Values estimated by a neural network for possibly hypothetical materials.

We ran ML-r2SCAN with HSE06's shift on W0.18P0.37Se0.45 glass (remark: a learned potential made the glass; this method failed a lab check) and found that its estimated Tauc gap energy ET is 1.5 eV. We ran ML-r2SCAN with HSE06's shift on Hf0.47Si0.28Zr0.25O2 glass (remark: a learned potential made the glass; this method failed a lab check) and found that its estimated Tauc gap energy ET is 5.5 eV. When amorphous As19Sb19Te42Se20 is calculated with ML-r2SCAN with HSE06's shift (remark: a learned potential made the glass; this method failed a lab check), the estimated Tauc gap energy ET is 0.8 eV. When Ge0.68W0.15Ti0.11Bi0.06O2.12 glass is calculated with ML-r2SCAN with HSE06's shift (remark: a learned potential made the glass; this method failed a lab check), the estimated Tauc gap energy ET is 4.5 eV. When scandium aluminum oxynitride glass (Al/(Sc+Al) = 0.46, N/(N+O) = 0.14) is calculated with ML-r2SCAN with HSE06's shift (remark: a learned potential made the glass; this method failed a lab check), the estimated Tauc gap energy ET is 4.5 eV. When Zr0.89Ge0.11O2 glass is calculated with ML-r2SCAN with HSE06's shift (remark: a learned potential made the glass; this method failed a lab check), the estimated Tauc gap energy ET is 5.1 eV. We ran ML-r2SCAN with HSE06's shift on W0.5Ba0.27P0.12Ge0.11O2.29 glass (remark: a learned potential made the glass; this method failed a lab check) and found that its estimated Tauc gap energy ET is 4.5 eV. When silicon magnesium oxynitride glass (Mg/(Si+Mg) = 0.27, N/(N+O) = 0.28) is calculated with ML-r2SCAN with HSE06's shift (remark: a learned potential made the glass; this method failed a lab check), the estimated Tauc gap energy ET is 5.5 eV. When tantalum oxynitride glass (N/(N+O) = 0.3) is calculated with ML-r2SCAN with HSE06's shift (remark: a learned potential made the glass; this method failed a lab check), the estimated Tauc gap energy ET is 3.5 eV. We ran ML-r2SCAN with HSE06's shift on amorphous Si73Y15Ge12 oxide (remark: a learned potential made the glass; this method failed a lab check) and found that its estimated Tauc gap energy ET is 6.2 eV. We ran ML-r2SCAN with HSE06's shift on amorphous Ta67Si20W13 oxide (remark: a learned potential made the glass; this method failed a lab check) and found that its estimated Tauc gap energy ET is 4.5 eV. When amorphous Si55Zr26Ba19 oxide is calculated with ML-r2SCAN with HSE06's shift (remark: a learned potential made the glass; this method failed a lab check), the estimated Tauc gap energy ET is 5.8 eV. We ran ML-r2SCAN with HSE06's shift on silicon calcium oxynitride glass (Ca/(Si+Ca) = 0.38, N/(N+O) = 0.29) (remark: a learned potential made the glass; this method failed a lab check) and found that its estimated Tauc gap energy ET is 5.3 eV. When amorphous Ti70Fe30 oxide is calculated with ML-r2SCAN with HSE06's shift (remark: a learned potential made the glass; this method failed a lab check), the estimated Tauc gap energy ET is 3.9 eV. We ran ML-r2SCAN with HSE06's shift on Zr0.3As0.21Sb0.49 glass (remark: a learned potential made the glass; this method failed a lab check) and found that its estimated Tauc gap energy ET is 1.4 eV. When Hf0.78Ca0.22O1.78 glass is calculated with ML-r2SCAN with HSE06's shift (remark: a learned potential made the glass; this method failed a lab check), the estimated Tauc gap energy ET is 5.6 eV.